According to ML-r2SCAN+rVV10 with HSE06 band edges, the MgTiO3(10−14) (ilmenite type)–Sn(100) interface has an electron barrier of 1.03 eV.

At the ML-r2SCAN+rVV10 with HSE06 band edges level, the Li3PO4(010) (lithiophosphate type)–Au(111) interface shows an electron barrier of 5.16 eV.

At the ML-r2SCAN+rVV10 with HSE06 band edges level, the TiO2-terminated BaTiO3(001) (cubic perovskite type)–Pd(001) interface shows an electron barrier of 0.46 eV.

According to ML-r2SCAN+rVV10 with HSE06 band edges, the Li2CO3(001) (zabuyelite type)–Co(0001) interface has an electron barrier of 4.28 eV.